At the ML-r2SCAN level, tetragonal MoNPtTi$_2$ in P4/mmm, tetragonal shows a predicted VBM–CBM gap of 0.00 eV.

At the ML-r2SCAN level, monoclinic Ag$_4$O$_{17}$PbTe$_6$Y$_2$ in Cc, monoclinic shows a predicted VBM–CBM gap of 2.64 eV.

According to ML-r2SCAN, CsRb2Pa3Ag6S8O4 in Cc has a predicted VBM–CBM gap of 1.47 eV.

At the ML-r2SCAN level, KZnScS3 in Cmcm shows a predicted VBM–CBM gap of 2.47 eV.

At the ML-LDA level, trigonal Au$_2$C$_2$Ta$_3$ in P-3m1, trigonal shows a predicted VBM–CBM gap of 0.00 eV.

According to ML-r2SCAN, hexagonal CoGa$_2$Sc$_6$ in P-62m, hexagonal has a predicted VBM–CBM gap of 0.00 eV.

According to ML-r2SCAN, hexagonal AuLaZn in P-62m, hexagonal has a predicted VBM–CBM gap of 0.00 eV.

According to ML-r2SCAN, tetragonal AuSr in I4/m, tetragonal has a predicted VBM–CBM gap of 0.00 eV.

At the ML-r2SCAN+U level, monoclinic As$_2$GeMnO$_{11}$V$_3$ in P2$_1$, monoclinic shows a predicted VBM–CBM gap of 1.19 eV.

According to ML-r2SCAN, tetragonal CdCo$_9$Gd$_7$Sb$_2$ in P4mm, tetragonal has a predicted VBM–CBM gap of 0.00 eV.

According to ML-r2SCAN, triclinic Cu$_2$Pd$_2$Zn$_5$ in P-1, triclinic has a predicted VBM–CBM gap of 0.00 eV.

According to ML-r2SCAN, orthorhombic CaO$_4$W$_2$ in Pbcm, orthorhombic has a predicted VBM–CBM gap of 1.03 eV.